ML-HSE06 gives S on P's site in Na3BP2 in P21/c (remark: further charges may be stable) a charge-state transition level (0/-1) referenced to the VBM of 2.1 eV.
ML-HSE06+SOC gives Ge/ZnS0.4375Se0.1875Te0.375 on GaAs(110) (remark: this method failed a lab check) a conduction band lineup (ZnS0.4375Se0.1875Te0.375 measured from Ge) of 0.3 eV.